Estimated by a model fitted to DFT

β-gallium sesquioxide, zirconium atom occupying a gallium lattice site adjacent to an interstitial beryllium atom
functional: ML-HSE06
binding energy (positive if they attract) (Zr_Ga(+1) + Be_i(0) → Zr_Ga–Be_i(+1)): 0.18 eV

zinc-blende GaAs (space group F-43m), As on Ga's site next to K on Ga's site
functional: estimated HSE06
binding energy (positive if they attract) (between neutral defects): 1.75 eV

C (space group Fd-3m), Te on C's site next to interstitial N
functional: ML-HSE06
binding energy (positive if they attract) (Fermi level at mid-gap): 2.99 eV

polar orthorhombic hafnium(IV) oxide, interstitial vanadium diffusion, q=+1
functional: surrogate r²SCAN
migration barrier: 2.42 eV

alpha-Al2O3 (space group R-3c), Sn on Al's site next to interstitial O
functional: estimated HSE06
remark: shallow levels aren't counted
transition level above valence band (+1/-1): 3.59 eV

wurtzite aluminium nitride, diffusion of the Si$_\text{N}$-V$_\text{N}$ complex, q=+2
functional: ML-estimated r²SCAN
migration barrier: 3.78 eV

indium gallium zinc oxide (space group P2/m, monoclinic), nitrogen atom occupying an oxygen lattice site adjacent to a tantalum atom occupying a gallium lattice site, atomically ordered alloy
functional: ML-HSE06
binding energy (positive if they attract) (N_O(-1) + Ta_Ga(+2) → N_O–Ta_Ga(+1)): 1.17 eV

diamond-cubic elemental silicon, Pt$_\text{i}$ migration, q=+2
functional: surrogate r²SCAN
migration barrier: 0.85 eV